Estimated by a model fitted to DFT

When an orthorhombic PtSi(011)/cubic YAg(111) junction is calculated with estimated r2SCAN+rVV10, the work of separation is 2.96 J/m².
When a cubic Ti3AlN(110)/tetragonal CuAlS2(110) junction is calculated with estimated r2SCAN+rVV10 (remark: this method failed a lab check: work of separation), the work of separation is 2.8 J/m².
When an orthorhombic GaO2H(100)/tetragonal OsAl2(001) junction is calculated with estimated r2SCAN+rVV10, the work of separation is 1.81 J/m².
We ran estimated r2SCAN+rVV10 on a tetragonal Ta2Ni(110)/orthorhombic FeP2(010) junction (remark: this method failed a lab check: work of separation) and found that its work of separation is 4.53 J/m².
When a cubic HfC(100)/rhombohedral HgIn(11-20) junction is calculated with estimated r2SCAN+rVV10, the work of separation is 1.28 J/m².
When a cubic LuMg(100)/cubic PdCu3(110) junction is calculated with estimated r2SCAN+rVV10, the work of separation is 3.77 J/m².
When a hexagonal TiSe(10-10)/cubic LuIr2(100) junction is calculated with estimated r2SCAN+rVV10, the work of separation is 2.78 J/m².
When P-6m2 MoC(10-10) on Pa-3 PtAs2(110) is calculated with estimated r2SCAN+rVV10 (remark: this method failed a lab check: work of separation), the work of separation is 2.59 J/m².
We ran estimated r2SCAN+rVV10 on a rhombohedral Ba3V2O8(0001)/rhombohedral CaPtF6(01-12) junction and found that its work of separation is 0.37 J/m².
When Cu3Au(111) on Mo-ended MoB2(0001) (rhombohedral MoB2 structure) is calculated with estimated r2SCAN+rVV10 (remark: this method has passed no lab check, and failed one on pairs that react), the work of separation is 3.82 J/m².
We ran estimated r2SCAN+rVV10 on Fd-3m TiW(100) [bcc (100)] on Fm-3m ZrC(100) and found that its work of separation is 3.2 J/m².
When SnO2-terminated BaSnO3(001) with a TiAl(101) overlayer is calculated with estimated r2SCAN+rVV10 (remark: this method failed a lab check: a work of adhesion's change between two substrates), the work of separation is 3.13 J/m².
When a tetragonal Zr3Te(101)/tetragonal MnPt(110) junction is calculated with estimated r2SCAN+rVV10, the work of separation is 3.16 J/m².
We ran estimated r2SCAN+rVV10 on Pmmn CuTe(001) on Pnma TlAgTe(101) (remark: this method failed a lab check: work of separation) and found that its work of separation is 0.31 J/m².
We ran estimated r2SCAN+rVV10 on a cubic TbZn(100)/orthorhombic Cs2Se3(010) junction (remark: this method failed a lab check: work of separation) and found that its work of separation is 1.77 J/m².
When YB-terminated YB2(11−21) with a Mo(110) overlayer is calculated with estimated r2SCAN+rVV10 (remark: this method has passed no lab check, and failed one on pairs that react), the work of separation is 4.27 J/m².
When Fd-3m YRh2(100) on I-42d CuBSe2(101) is calculated with estimated r2SCAN+rVV10 (remark: this method failed a lab check: work of separation), the work of separation is 2.55 J/m².
We ran estimated r2SCAN+rVV10 on a hexagonal CdBr2(0001)/orthorhombic SrGd2O4(001) junction and found that its work of separation is 0.26 J/m².
When a rhombohedral RbDyO2(0001)/cubic Rb2TeCl6(111) junction is calculated with estimated r2SCAN+rVV10, the work of separation is 0.33 J/m².
We ran estimated r2SCAN+rVV10 on a hexagonal Hf(0001)/cubic BaTe(100) junction (remark: this method failed a lab check: work of separation) and found that its work of separation is 1.1 J/m².
When Ca(001) on RuSi(110) (caesium chloride structure) is calculated with estimated r2SCAN+rVV10 (remark: this method has passed no lab check, and failed one on pairs that react), the work of separation is 2.07 J/m².
We ran estimated r2SCAN+rVV10 on Si-terminated RuSi(111) with a TiN(001) overlayer (remark: this method has passed no lab check, and failed one on pairs that react) and found that its work of separation is 1.79 J/m².
When a tetragonal BAsO4(100)/cubic Li2AgSb(110) junction is calculated with estimated r2SCAN+rVV10, the work of separation is 1.07 J/m².
We ran estimated r2SCAN+rVV10 on a cubic ZrB12(111)/hexagonal MgMoN2(0001) junction (remark: this method failed a lab check: work of separation) and found that its work of separation is 2.83 J/m².
We ran estimated r2SCAN+rVV10 on a tetragonal TaAs(001)/cubic OsSi(100) junction (remark: this method failed a lab check: work of separation) and found that its work of separation is 5.64 J/m².
When a cubic Sc3InN(110)/tetragonal TiGa3(101) junction is calculated with estimated r2SCAN+rVV10, the work of separation is 2.44 J/m².
When an orthorhombic AuSn4(110)/cubic BaZrO3(100) junction is calculated with estimated r2SCAN+rVV10 (remark: this method failed a lab check: work of separation), the work of separation is 0.71 J/m².
We ran estimated r2SCAN+rVV10 on a hexagonal Ti2GaN(0001)/cubic ScAl3(111) junction and found that its work of separation is 4.41 J/m².
We ran estimated r2SCAN+rVV10 on a tetragonal MoSi2(001)/orthorhombic SrHfO3(001) junction (remark: this method failed a lab check: work of separation) and found that its work of separation is 1.78 J/m².
We ran estimated r2SCAN+rVV10 on a cubic BAs(110)/orthorhombic AlTaO4(010) junction and found that its work of separation is 0.51 J/m².
We ran estimated r2SCAN+rVV10 on a monoclinic Sc2Si2O7(010)/cubic CdTe(110) junction and found that its work of separation is 0.56 J/m².
We ran estimated r2SCAN+rVV10 on a cubic PdAs2(100)/orthorhombic In4Se3(010) junction (remark: this method failed a lab check: work of separation) and found that its work of separation is 0.51 J/m².